# Output of a DFT surrogate for known or invented materials (not calculations)

formula; space group; case; method; lattice thermal conductivity at a grain size of 100 nm [W/mK]
RaB12H12; P31c; at 300 K; ML-r2SCAN; 1.29